CaMg3SiN4 (space group I4_1/a, tetragonal) / ML-r2SCAN shifted to the HSE06 gap / long-wavelength limit of the optical refractive index n_∞: 2.12
CsNaMnH4 (space group Cmcm, orthorhombic) / ML-r2SCAN shifted to the HSE06 gap / long-wavelength limit of the optical refractive index n_∞: 1.80
CaCdPdS2O2 (space group P-3m1, trigonal) / ML-r2SCAN shifted to the HSE06 gap / long-wavelength limit of the optical refractive index n_∞: 2.89
RbC3O3 (space group C2/m, monoclinic) / ML-r2SCAN shifted to the HSE06 gap / long-wavelength limit of the optical refractive index n_∞: 2.10
RbSr2NF2 (space group P2_13, cubic) / ML-r2SCAN shifted to the HSE06 gap + SOC / long-wavelength limit of the optical refractive index n_∞: 1.89
SrO2 (space group C2/c) / ML-r2SCAN shifted to the HSE06 gap / long-wavelength limit of the optical refractive index n_∞: 1.74
Cs3Rb3Na2Ag4As4 (space group Cmce) / ML-r2SCAN+rVV10 shifted to the HSE06 gap / long-wavelength limit of the optical refractive index n_∞: 2.64
C2H6SrO6 (space group P2_1/c, monoclinic) / ML-r2SCAN+rVV10 shifted to the HSE06 gap / long-wavelength limit of the optical refractive index n_∞: 1.558
C16H24CuN6O12 (space group C2/m, monoclinic) / ML-r2SCAN+rVV10 shifted to the HSE06 gap / long-wavelength limit of the optical refractive index n_∞: 1.68
Ba3ScU2O9 (space group Cm, monoclinic) / ML-r2SCAN+U shifted to the HSE06 gap / long-wavelength limit of the optical refractive index n_∞: 2.06
ZnIrTaO6 (space group P42nm) / ML-r2SCAN shifted to the HSE06 gap / long-wavelength limit of the optical refractive index n_∞: 2.81
Cs3Mn3AgBiO3F22 (space group P21/c) / ML-r2SCAN shifted to the HSE06 gap / long-wavelength limit of the optical refractive index n_∞: 1.65